Estimated by a model fitted to DFT

| Compound | Case | Functional | Binding energy of the complex for Fe_Hf[+] + Sc_Hf[+] → (Fe_Hf–Sc_Hf)[2+] (> 0 is attractive) [eV] |
|---|---|---|---|
| monoclinic hafnium oxide | Sc replacing Hf adjacent to Fe replacing Hf (ScHf–FeHf) | ML-predicted HSE | 0.17 |